Estimated by a model fitted to DFT

InBi(102) deposited on Pd3S(001) / surrogate r2SCAN+rVV10 / ideal work of separation (W_sep) 2 J/m²
Fd-3m SrPd2(100) on P21/m ZrSe3(001) / surrogate r2SCAN+rVV10 (remark: this method failed a lab check: work of separation) / ideal work of separation (W_sep) 1.4 J/m²
Ir(111) on LaGaO3(120) (orthorhombic perovskite structure) / surrogate r2SCAN+rVV10 (remark: this method failed a lab check: a work of adhesion's change between two substrates) / separation work 1.6 J/m²
TaN(10-10) (P-6m2) deposited on Pb2ZrTiO6(110) [perovskite (100)] / surrogate r2SCAN+rVV10 (remark: this method failed a lab check: work of separation) / ideal work of separation (W_sep) 1.9 J/m²
AlP(110) deposited on Zn3P2(100) / surrogate r2SCAN+rVV10 / ideal work of separation (W_sep) 1.9 J/m²
NiAl(110) deposited on ScPt3(110) / surrogate r2SCAN+rVV10 / ideal work of separation (W_sep) 4.5 J/m²
Fm-3m Cu(100) on P4/nmm CaHBr(001) / surrogate r2SCAN+rVV10 (remark: this method failed a lab check: work of separation) / ideal work of separation (W_sep) 0.3 J/m²
C2/c Cu6Sn5(100) on P-4m2 AlGaAs2(100) [zincblende (110)] / surrogate r2SCAN+rVV10 (remark: this method failed a lab check: work of separation) / ideal work of separation (W_sep) 1.2 J/m²
LaZn(111) deposited on CuTe(001) / surrogate r2SCAN+rVV10 / ideal work of separation (W_sep) 1.5 J/m²
TaB2(0001) deposited on Ca(111) / surrogate r2SCAN+rVV10 / ideal work of separation (W_sep) 3 J/m²
P4/mmm MnIr(112) on R-3m NaTmS2(10-14) / surrogate r2SCAN+rVV10 (remark: this method failed a lab check: work of separation) / ideal work of separation (W_sep) 1.8 J/m²
RuB2(100) deposited on Ag3Sn(021) / surrogate r2SCAN+rVV10 / ideal work of separation (W_sep) 2.4 J/m²
IrO2(110) deposited on TaN(11-20) (P-62m) / surrogate r2SCAN+rVV10 / ideal work of separation (W_sep) 1.9 J/m²
NbFeSb(110) deposited on Rb2HgO2(001) / surrogate r2SCAN+rVV10 / ideal work of separation (W_sep) 0.3 J/m²
cubic GeTe(100) deposited on LaP(100) / surrogate r2SCAN+rVV10 / ideal work of separation (W_sep) 1.3 J/m²
ZrSi2(021) deposited on ThRh3(110) / surrogate r2SCAN+rVV10 / ideal work of separation (W_sep) 4.6 J/m²